- Cl2 Cr1 O2 [Cm, #8]: ML-r²SCAN+rVV10 and r²SCAN ΣI_IR 1553 km/mol
- Al1 In1 Mg1 Se2 Te2 [P1, #1]: ML-r²SCAN+rVV10 and r²SCAN ΣI_IR 1751 km/mol